Estimated by a model fitted to DFT

When the (Be_Hf + N_O) complex in baddeleyite-type hafnium oxide is calculated with ML-estimated hybrid DFT (HSE06) (remark: shallow levels aren't counted), the (+2/+1) thermodynamic transition level above the valence band edge is 2.07 eV.